Machine-learning estimates, not calculations

{"formula": "Ti(0001) bonded to PdCoO2(01−12)", "xc": "surrogate r2SCAN+rVV10", "remark": "this method has passed no lab check, and failed one on pairs that react", "separation work [J/m²]": 4.93}
{"formula": "Fm-3m CrN(100) with a P4/mmm BaNb4O6(001) overlayer", "xc": "surrogate r2SCAN+rVV10", "remark": "this method failed a lab check: work of separation", "ideal work of separation (W_sep) [J/m²]": 2.72}
{"formula": "F-43m ThNiSn(110) on Fd-3m La2Zr2O7(110)", "xc": "surrogate r2SCAN+rVV10", "ideal work of separation (W_sep) [J/m²]": 1.01}
{"formula": "F-43m ZnTe(110) with a P4/nmm PaAs2(001) overlayer", "xc": "surrogate r2SCAN+rVV10", "remark": "this method failed a lab check: work of separation", "ideal work of separation (W_sep) [J/m²]": 0.38}
{"formula": "P2_1/c LaTaO4(001) with a Pm-3m KZnF3(100) overlayer", "xc": "surrogate r2SCAN+rVV10", "ideal work of separation (W_sep) [J/m²]": 1.19}
{"formula": "C2/m Gd3BiO3(100) with a Pnma LaScO3(001) overlayer", "xc": "surrogate r2SCAN+rVV10", "ideal work of separation (W_sep) [J/m²]": 1.79}
{"formula": "C2/m In2Ge2O7(010) with a P-3m1 PtSe2(0001) overlayer", "xc": "surrogate r2SCAN+rVV10", "remark": "this method failed a lab check: work of separation", "ideal work of separation (W_sep) [J/m²]": 0.49}
{"formula": "F-43m CuCl(110) with a P4_2/mnm MgH2(100) overlayer", "xc": "surrogate r2SCAN+rVV10", "ideal work of separation (W_sep) [J/m²]": 0.85}
{"formula": "P4/mbm Nb3B2(110) with a Fm-3m Cu(111) overlayer", "xc": "surrogate r2SCAN+rVV10", "ideal work of separation (W_sep) [J/m²]": 3.72}
{"formula": "V(110) bonded to VN(001)", "xc": "surrogate r2SCAN+rVV10", "remark": "this method has passed no lab check, and failed one on pairs that react", "separation work [J/m²]": 3.96}
{"formula": "R-3m NaN3(01-12) with a Fm-3m VN(100) overlayer", "xc": "surrogate r2SCAN+rVV10", "remark": "this method failed a lab check: work of separation", "ideal work of separation (W_sep) [J/m²]": 0.58}
{"formula": "I4/mmm Sr2TiO4(001) on C2/m As2Te3(001)", "xc": "surrogate r2SCAN+rVV10", "ideal work of separation (W_sep) [J/m²]": 0.49}
{"formula": "I4/mmm Ca4As2O(001) with a Fm-3m Co2FeAl(100) overlayer", "xc": "surrogate r2SCAN+rVV10", "remark": "this method failed a lab check: work of separation", "ideal work of separation (W_sep) [J/m²]": 1.57}
{"formula": "Fm-3m Rh2P(111) with an Im-3m W(110) overlayer", "xc": "surrogate r2SCAN+rVV10", "ideal work of separation (W_sep) [J/m²]": 3.83}
{"formula": "I4/mcm Zr2Ni(110) with a Fd-3m ZrW2(111) overlayer", "xc": "surrogate r2SCAN+rVV10", "ideal work of separation (W_sep) [J/m²]": 5.72}
{"formula": "Pnma PtGe(011) with a P-3m1 SiTe2(01-11) overlayer", "xc": "surrogate r2SCAN+rVV10", "ideal work of separation (W_sep) [J/m²]": 0.89}